According to ML-r2SCAN, the (103) facet of Ga2O3 in #70 has a surface energy γ of 1.03 J/m2. According to ML-evGW0, B3Ba2O18Sb3Sr4 in #164 has an estimated band-gap energy of 5.66 eV. At the ML-r2SCAN level, a-Li-N-Zr-Y (16 at.% N, 15 at.% Zr and 13 at.% Y, balance Li) (remark: a learned potential made the glass; the modulus is about 15% above a fully relaxed glass's) shows a modulus of elasticity of 44.3 GPa. According to ML-r2SCAN+rVV10, a-La-Zn-O (cation ratio La:Zn = 66:34) (remark: a learned potential made the glass) has an energy of formation of -3.04 eV atom⁻¹. At the ML-r2SCAN level, C4Ta3Ti in #8 shows a compression modulus of 314 GPa. At the ML-r2SCAN level, Zr2GaAl6 in C2/m shows a ħω_p of 3.95 eV. According to an ML model of a dielectric-dependent hybrid+SOC, the Sr0.5Pb0.5Zr0.25Ge0.75O3–BiScO3 heterointerface on a (001) LaAl0.5Y0.5O3 substrate (remark: this method failed a lab check) has a conduction band discontinuity ΔEc (positive if higher in the second layer) of 0.13 eV. According to ML-r2SCAN with HSE06 band edges, ScNi on a ZnTe(001) substrate (remark: this method failed a lab check) has an n-type Schottky barrier of 0.88 eV. According to ML-r2SCAN, Er5Si3 on an AlN(10-10) substrate has an interfacial energy of 1.47 J/m2. At the ML-r2SCAN+rVV10 with HSE06 band edges level, tetragonal Ba2ZnN2(001) on a cubic Cu3NbS4(110) substrate shows a valence band discontinuity ΔEv (positive if higher in the film) of 1.60 eV. At the ML-r2SCAN+rVV10 level, Al6Hg9ZnSe2 in P-4m2 shows a compression modulus of 54 GPa. According to ML-r2SCAN, the (110) facet of Cu3Ga7Ru3Sn in #42 has a surface energy γ of 1.29 J/m2. At the ML-HSE06 level, Cd on Ag's site in BaAgTeF in P4/nmm (remark: further charges may be stable) shows an acceptor ionization energy (-/0) of 2.01 eV. At the ML-r2SCAN level, AlEr4Sc6Te6 in #12 shows an intrinsic resistivity at 300 K of 65 micro-ohm cm. At the ML-r2SCAN level, Li4MoO5 in #79 shows a Tr(κL)/3 of the isotopically pure material at room temperature (BTE, r2SCAN functional) of 3.7 W/mK. At the ML-r2SCAN level, the (211) facet of HoTl in #221 shows a workfunction of 3.46 eV.